Machine-learning estimates, not calculations

Compound; Space group; System; Method; Remark; Result
lanthanum(III) oxide; No. 164; diffusion of the Na(La)-V(La) complex, hexagonal, charge state -5; ML-estimated r2SCAN; -; migration barrier 1.76 eV
C-type yttrium(III) oxide; -; Hᵢ–S(O); ML-HSE06; shallow levels aren't counted; (3+/+) thermodynamic transition level above the valence band edge 1.41 eV